# A fitted model's guesses for possibly hypothetical materials (not calculations)

ML-r2SCAN + SOC run on triclinic C13H12AgN3O3 (P-1, no. 2) finished: electronic band gap at the r2SCAN+SOC level = 2.62 eV
ML-DFT (r2SCAN) run on orthorhombic MgNiP2 (Imm2, no. 44) finished: Drude plasma energy (maximum over directions) = 4.59 eV
ML-DFT (r2SCAN) run on U2Cr10BiN6 (Pnma) finished: plasma frequency along the direction where it is lowest = 0.52 eV
ML-r2SCAN+rVV10 shifted to the HSE06 gap run on monoclinic Rb3InSe3 (C2/m, no. 12) finished: direct absorption edge (α = 1 μm⁻¹) = 2.97 eV